Mn4AlGa4Pt3 (Pnma)
functional: ML-DFT-PBEsol
electron-phonon resistivity at 300 K: 45.2 μΩ·cm

C4H12N2O10Ge2V2 (P21/c)
functional: ML-r2SCAN+U+rVV10
hole effective mass mp*: 9.1 m₀

a-Ta17.2Sc11.2Si6.7O48.7N16.2
functional: ML-DFT-r2SCAN
remark: a learned potential made the glass
formation energy: -2.60 eV atom⁻¹

SnAgCa2 (Fm-3m)
functional: ML-DFT-r2SCAN
plasma frequency: 4.16 eV